Formula, Symmetry, Case, Method, γ_surf [J/m^2]
Tl2Mg(SeO3)2 (21-31), R-3m, -, ML-DFT (r2SCAN), 0.31
TaO2 (201), P42/mnm, -, ML-DFT (r2SCAN), 1.37
Sr4ScO5 (100), I4/m, -, ML-DFT (r2SCAN), 0.50
YAlCu4 (100), F-43m, -, ML-DFT (r2SCAN), 1.52
SrRuAl3, I4mm, (100) surface, ML-DFT (r2SCAN), 1.08
Mg2Rh3RuGa3Ge (103), Pmm2, -, ML-DFT (r2SCAN), 1.43
GaSiHS, Pnma, (010) surface, ML-r²SCAN+rVV10, 0.25
NaZr2BiTe2 (01-12), P-3m1, -, ML-r²SCAN+rVV10, 0.57
Ti2Nb2B3Rh6 (010), Cmmm, -, ML-DFT (r2SCAN), 2.35
ScHfN2, R-3m, (01-18) surface, ML-DFT (r2SCAN), 1.65
Nd4Sb3, I-43d, (310) surface, ML-DFT (r2SCAN), 0.95
BaHfSe3 (010), C2221, -, ML-r²SCAN+rVV10, 0.53
Cs6MnSe4, P63mc, (0001) surface, ML-r²SCAN+rVV10, 0.26
SrLa2MnO6 (101), P1, -, ML-r²SCAN+U, 0.98
BiAs, R3m, (01-12) surface, ML-rev-vdW-DF2, 0.49
Er3Pd8Sb4, Fm-3m, (110) surface, ML-DFT (r2SCAN), 1.06